| compound | space group | theory | ΔE_O (RPBE) [eV] |
|---|---|---|---|
| RuV<sub>3</sub>(100) surface | I-43m, no. 217 | ML-RPBE | -2.49 |